Estimates for ideal, clean interfaces

We ran estimated r2SCAN+rVV10 on Fm-3m Au (111) with a P4/mmm BaNb$_4$O$_6$ (001) overlayer and found that its separation work is 1.34 J m-2.

When I4/mmm Sr$_3$Ti$_2$O$_7$ (001) with a Pnma InSbS$_3$ (001) overlayer is calculated with estimated r2SCAN+rVV10, the separation work is 0.41 J m-2.

We ran estimated r2SCAN+rVV10 on Pm-3n Mo$_3$Ga (100) with an I4$_1$md TaP (103) overlayer and found that its separation work is 3.19 J m-2.

We ran estimated r2SCAN+rVV10 on Fdd2 Y$_3$Ge$_5$ (001) with a P6/mmm LaGa$_2$ (10-12) overlayer and found that its separation work is 1.88 J m-2.